Approximate values: calculated results with some random noise added.

Result for the C-As pair (C_Si–As_Si) in diamond cubic silicon, approximate DFT-r2SCAN level, charge-state transition level (0/-1) referenced to the VBM: about 1.2 eV.
For reference, the approximate DFT-HSE06 binding energy of the complex (neutral defects, energy cost of separating the pair) for the F-F pair (F_O–F_O) in α-quartz silicon dioxide (No. 154) (remark: the host may rearrange around F_O(0)) is 3.37 eV.
With approximate r²SCAN+rVV10, the W_sep for cubic Nb3Pt(100)/orthorhombic antiperovskite Ba3GeO(010) (remark: this method failed a lab check: work of separation) is 2.22 J/m².
Density functional theory with approximate r²SCAN+rVV10 puts the W_sep for rutile-type RuO2(100)/tetragonal WO3(001) (remark: this method failed a lab check: work of separation) at about 0.8 J/m².
This section concerns Pd migration by the vacancy mechanism in W (Im-3m, bcc, on W's site, paired with a vacancy of W), whose binding energy between a solute atom and a vacancy (positive if favourable) in approximate DFT-r2SCAN is 0.66 eV.
For Se migration by the vacancy mechanism in AlAs (F-43m, zinc-blende, on As's site, paired with a vacancy of As, charge -2), the migration barrier for 3D diffusion at the approximate DFT-r2SCAN level of theory is about 3.07 eV.
The table lists the approximate DFT-r2SCAN conduction band step from Si to Ge for the Ge/Si(110) heterojunction as -0.1 eV.
Within the approximate PBE0 approximation, the binding energy of the complex ((C_O–Ge_Ga)^{+5} from C_O^{+4} + Ge_Ga^{+1}, energy cost of separating the pair) for C on O's site next to Ge on Ga's site in β-Ga2O3 (C2/m) (remark: C_O–Ge_Ga(+5) may not be converged; the host may rearrange around C_O–Ge_Ga(+5)) takes the value -1.29 eV.
Our approximate DFT-HSE06 estimate of the binding energy of the complex (neutral defects, energy cost of separating the pair) for Hf on Si's site next to Mg on Si's site in beta-Si3N4 (P63/m) is about 0.1 eV.
The entry for V_W-mediated Ru_W diffusion in bcc tungsten records the approximate DFT-r2SCAN binding energy between a solute atom and a vacancy (positive if favourable) as about 0.49 eV.
